Estimates from a network trained on simulations for materials that may not exist.

ML-r²SCAN with HSE06 band edges predicts that NbCr2 on AlGaN2(000-1) (remark: this method failed a lab check) has an n-type Schottky barrier height of 1.50 eV.
ML-r²SCAN with HSE06 band edges gives β-Ga2O3(001) contacted by RhTe2 (remark: this method failed a lab check) an n-type Schottky barrier height of 1.25 eV.
ML-r²SCAN with HSE06 band edges gives InGaP2(110) contacted by LaZn5 (remark: this method failed a lab check) an n-type Schottky barrier height of 0.68 eV.
ML-r²SCAN with HSE06 band edges gives InAlAs2(001) contacted by PdH (remark: this method failed a lab check) an n-type Schottky barrier height of 0.59 eV.
ML-r²SCAN with HSE06 band edges gives AlGaSb2(001) contacted by Hf2Pd (remark: this method failed a lab check) an n-type Schottky barrier height of 0.43 eV.
ML-r²SCAN with HSE06 band edges predicts that VCoSi on InGaP2(110) (remark: this method failed a lab check) has an n-type Schottky barrier height of 0.76 eV.
ML-r²SCAN with HSE06 band edges predicts that Pt3Ga on AlGaN2(000-1) (remark: this method failed a lab check) has an n-type Schottky barrier height of 2.46 eV.
ML-r²SCAN with HSE06 band edges gives LuB2 on Cd2SeTe(110) (remark: this method failed a lab check) an n-type Schottky barrier height of -0.14 eV.
ML-r²SCAN with HSE06 band edges predicts that GaN(000-1) contacted by NbB2 (remark: this method failed a lab check) has an n-type Schottky barrier height of 0.94 eV.
ML-r²SCAN with HSE06 band edges gives 3C-SiC(110) contacted by RhBi (remark: this method failed a lab check) an n-type Schottky barrier height of 0.73 eV.
ML-r²SCAN with HSE06 band edges predicts that AlAs(001) contacted by RhGa (remark: this method failed a lab check) has an n-type Schottky barrier height of 0.95 eV.
ML-r²SCAN with HSE06 band edges predicts that H-terminated diamond(001) contacted by Pt2Sn3 (remark: this method failed a lab check) has an n-type Schottky barrier height of 4.91 eV.
ML-r²SCAN with HSE06 band edges predicts that Si(110) contacted by IrSn, with segregated Zn (remark: this method failed a lab check) has an n-type Schottky barrier height of 0.64 eV.
ML-r²SCAN with HSE06 band edges gives Ru on diamond(001) (remark: this method failed a lab check) an n-type Schottky barrier height of 4.39 eV.
ML-r²SCAN with HSE06 band edges predicts that F-terminated diamond(111) contacted by Hf (remark: this method failed a lab check) has an n-type Schottky barrier height of 0.72 eV.
ML-r²SCAN with HSE06 band edges predicts that 3C-SiC(001) contacted by PtIn2 (remark: this method failed a lab check) has an n-type Schottky barrier height of 0.77 eV.